formula	symmetry	method	ωp,max [eV]
ScRhAu2	Pmmn	ML-DFT (r2SCAN)	4.27
La₆As₅Se	C2/m, monoclinic	ML-DFT (r2SCAN)	2.89
Sc₂CN	R-3m, rhombohedral	ML-DFT (r2SCAN)	4.96
ScBRuSi₂	I-4m2, tetragonal	ML-DFT (r2SCAN)	4.12
Ru₂TiScLa₂	Ibam, orthorhombic	ML-DFT (r2SCAN)	3.29
BiY₂Ca₅	I4/mcm, tetragonal	ML-DFT (r2SCAN)	1.79
Co₃Sc₂Si₅	Cmc2₁, orthorhombic	ML-DFT (r2SCAN)	4.03
Ir4ZnAl3	Pmmm	ML-DFT (r2SCAN)	5.74
TiTa₂C₂	C2/m, monoclinic	ML-DFT (r2SCAN)	3.95
Fe₃BaSi₂	P6₃/mmc, hexagonal	ML-DFT (r2SCAN)	4.65
Pd₆Ag₃Zn₂Nb₄Zr₂	Fmmm, orthorhombic	ML-DFT (r2SCAN)	4.55
ScCo2PtC	P4/mmm	ML-DFT (r2SCAN)	3.40